Machine-learned estimates follow: all values approximate what the named method would give, and none is a calculation or measurement. Some random noise has been added.

Within ML-predicted r2SCAN, the energy of segregation (dopant at the optimal interface site minus dopant in the semiconductor) for interstitial Co where Cu3Se2 meets Si(110) (remark: an idealized interface) comes to -1.7 eV.
For the 1NN complex of S at a site normally held by Si with the Se_Ge substitutional defect in SiGe (F-43m), ML-predicted HSE06 gives the neutral-state binding energy as about 1.9 eV.
As for the Mg(0001)-on-ZrC(001) (rock salt structure) interface carrying 4.9 atoms of C per square nanometre (remark: this method has passed no lab check, and failed one on pairs that react), the interfacial work of separation with ML-predicted r2SCAN+rVV10 comes out at 1.55 J/m².
Modelling Re(0001) on wolframite-type MgWO4(-111) with B at an areal density of 6.0 nm^-2 trapped beneath the film (remark: not checked against measurements) with ML-predicted r2SCAN, one finds that the relaxed separation energy per unit area is 0.9 J/m².
This section concerns the Li_i defect where Cu2As (relaxed from COD 1527863) meets Si(001) (remark: an idealized interface), whose interface segregation energy (lowest-energy interface site minus semiconductor bulk site) in ML-predicted r2SCAN is about -0.54 eV.
Q: What is the ML-predicted HSE06 pair binding energy for the first-neighbour pair formed by the Cl_S substitutional defect and substitutional Te on the S site in monolayer WS2 (remark: all defects neutral)? A: 0.6 eV.
Based on ML-predicted r2SCAN, the work of separation for W(110) deposited over S at 0.50 monolayer coverage on CaZrO3(001) (orthorhombic perovskite structure) (remark: not checked against measurements) is estimated at 0.1 J/m2.
Density functional theory with ML-predicted r2SCAN puts the interface segregation energy for Sb on a host lattice site at the interface between amorphous Ga2O3 and Si3Ge(001) (remark: an idealized interface; a learned potential made the glass) at -0.5 eV.
Q: What is the ML-predicted r2SCAN interface segregation energy (referenced to the dopant inside the semiconductor, negative if the best interface site attracts it) for one Mg atom in place of a host Si atom sitting between the Cu film and the Si(001) surface (remark: an idealized interface)? A: -2.1 eV.
The ML-predicted r2SCAN+rVV10 work of separation after relaxation for an interface holding 11.1 atoms of H per square nanometre between TiN(001) and LaAlO3(11-20) (rhombohedral perovskite structure) (remark: this method failed a lab check: a work of adhesion's change between two substrates) is about 0.46 J/m2.
With exchange and correlation described by ML-predicted HSE06, the binding energy (drop in energy from two distant neutral defects to one neutral pair) for the nearest-neighbour configuration of the Nb_i defect and Ti at an interstitial site in Al2O3 (C2/m) is 2.0 eV.
Next is the NiAl(110)-on-BeAl2O4(100) (olivine structure) interface carrying 5.2 atoms/nm² of F (remark: not checked against measurements), where ML-predicted r2SCAN puts the work of separation (relaxed, with the impurity staying on whichever surface gives the lower energy) at about 1.2 J/m2.
Estimated pairwise binding energy for CeO2 containing the C interstitial and vanadium at an interstitial site as nearest neighbours (remark: all defects neutral) (ML-predicted HSE06): 2.61 eV.
If ML-predicted r2SCAN is used for In on a host lattice site in the interfacial region of Ag (fcc)/Ge(110) (remark: an idealized interface), the resulting dopant segregation energy (best interface site relative to the semiconductor interior, negative if the interface is preferred) is -0.63 eV.
